Q: What does ML-HSE06 with spin–orbit coupling give for In0.1875Al0.8125As0.0625P0.9375/In0.5Al0.5As0.1875P0.8125 on GaAs(001) (remark: this method failed a lab check)?
A: The valence band offset ΔEv (positive if lower in In0.5Al0.5As0.1875P0.8125) is -0.2 eV.